> what's the room-temperature ML-estimated H_V of Er3.05Ca1.95Si4?
7.1 GPa
Does anyone have the ML-estimated hardness of Rh0.978Ru0.026Pt0.006Ni0.0024Co0.0036As handy?
It's 771 HV.